Machine-learned estimates follow: all values approximate what the named method would give, and none is a calculation or measurement. Some random noise has been added.

For a vacancy of In next to As on Ga's site in InGaZnO4 (P2/m, an ordered alloy), estimated HSE06 gives the binding energy E_b for neutral defects (positive if bound) as about 4.3 eV.
We report the estimated HSE06 binding energy Eb (neutral defects, positive = bound) for the Se–In complex (Se_P–In_Ga) in zinc-blende gallium monophosphide as 0.48 eV.
The estimated HSE06 value of the E_bind for neutral defects (isolated defects minus complex) for Cl on P's site next to interstitial O in zinc-blende GaP (F-43m) is about 2.2 eV.
When H replacing S adjacent to a S self-interstitial in zinc-blende ZnS is treated with estimated HSE06, the association energy (isolated defects minus complex) for neutral pair from neutral constituents is 4.0 eV.
The predicted pair binding energy for neutral pair from neutral constituents (positive = bound) for the Ag(i)-Ti(i) associate in β-silicon nitride, using estimated HSE06, is 0.8 eV.
Our estimated HSE06 estimate of the complex binding energy (neutral pair from neutral constituents, positive if bound) for As on F's site next to S on F's site in CaF2 (Fm-3m) is about 3.2 eV.
For the binding energy (positive if they attract) (between neutral defects) of a defect pair of yttrium incorporated on the aluminum sublattice and bismuth incorporated on the aluminum sublattice in θ-Al2O3 (C2/m), estimated HSE06 yields about 0.77 eV.
As for a B interstitial defect complexed with an As-site vacancy in zinc-blende AlAs, the binding energy (positive if they attract) (between neutral defects) with estimated HSE06 comes out at 4.4 eV.
The binding energy (positive if they attract) (between neutral defects) for a substitutional phosphorus impurity at the oxygen site complexed with a substitutional copper impurity at the zirconium site in monoclinic ZrO2 (P2_1/c, No. 14), according to estimated HSE06, is 4.0 eV.
The table lists the estimated HSE06 Eb for neutral pair from neutral constituents (positive if bound) for the (Sr_Ge + Au_i) complex in rutile GeO2 (P4_2/mnm) as about 2.6 eV.
